Estimates for ideal, clean interfaces

{"compound": "tetragonal Pd4S (001)/rhombohedral IrF3 (10-14) stack", "method": "estimated r2SCAN+rVV10", "remark": "this method failed a lab check: work of separation", "work of interfacial separation [J/m^2]": 2.25}